A fitted model's guesses for possibly hypothetical materials.

According to ML-r2SCAN+rVV10 with HSE06 band edges, the SrMoO<sub>4</sub> (112)/Na (110) interface has an n-type SBH of 0.4 eV.

According to ML-r2SCAN+rVV10 with HSE06 band edges, the polar orthorhombic hafnia-structured HfO<sub>2</sub> (100)/Tl (0001) interface has an n-type SBH of 1.5 eV.